Estimated by a model fitted to DFT

- PbFCl-type BaHBr(001) on a trirutile ZnSb2O6(100) substrate: ML-estimated r²SCAN+rVV10 interface separation energy 0.78 J/m2
- cubic LaAlO3(100) on an orthorhombic Bi2SiO5(100) substrate: ML-estimated r²SCAN+rVV10 interface separation energy 2.3 J/m2
- fcc Th(110) on an orthorhombic Sr2SnS4(100) substrate: ML-estimated r²SCAN+rVV10 (remark: this method failed a lab check: work of separation) interface separation energy 2.07 J/m2
- trigonal SnS2(0001) on a tetragonal Sr2ZnN2(001) substrate: ML-estimated r²SCAN+rVV10 interface separation energy 0.71 J/m2